# Machine-learning estimates for possibly hypothetical materials (not calculations)

When AgSn2Se4 (Fd-3m, #227) is calculated with ML-r²SCAN+rVV10, the Drude plasma frequency is 2.8 eV.
When amorphous Al2O3–HfO2–Ta2O5 (50.4 mol% Al2O3, 45 mol% HfO2, 4.7 mol% Ta2O5) is calculated with ML-r²SCAN+rVV10 (remark: a learned potential made the glass), the elastic modulus is 153 GPa.
When the (10-10) facet of Ho2TeS2 (P-3m1, #164) (from the bulk band edges) is calculated with ML-r2SCAN meta-GGA (remark: 4f levels left out), the IP is 5.8 eV.
When a neutral nitrogen monovacancy in Y3NS (C2/m, #12) (N-rich) is calculated with ML-r2SCAN meta-GGA, the formation energy E_f is 4.3 eV.
When amorphous Sb36S34As22Te8 is calculated with ML-r²SCAN+D3 (remark: a learned potential made the glass), the E_form is -0.1 eV atom⁻¹.
We ran ML-r2SCAN meta-GGA on TiSn3B2O9 (Cm, #8) and found that its average lattice thermal conductivity κ_L at 300 K without isotope scattering (Boltzmann transport equation, r2SCAN) is 2.1 W/m-K.
When Pb4Ga4GeO12 (P-421c, #114) is calculated with ML-r2SCAN meta-GGA, the heat of formation is -1.7 eV atom⁻¹.
When amorphous Ti39Zr35Ni26 oxide is calculated with ML-r²SCAN+rVV10 (remark: a learned potential made the glass), the E_form is -3.2 eV atom⁻¹.
We ran ML-r2SCAN meta-GGA on wurtz-kesterite Ag2ZnSiS4 and found that its high-frequency dielectric constant ε_∞ (r2SCAN) is 5.8.
When V7CrCo8Si8 (Cc, #9) is calculated with ML-r2SCAN meta-GGA, the heat of formation is -0.5 eV atom⁻¹.
When a dilute Si solute in Cu (I4/mmm) is calculated with ML-r2SCAN meta-GGA, the ΔH_sol (elemental solute reference) is -0.1 eV.
We ran ML-r2SCAN meta-GGA on V3S4 (P63/m, #176) and found that its rigidity modulus is 47 GPa.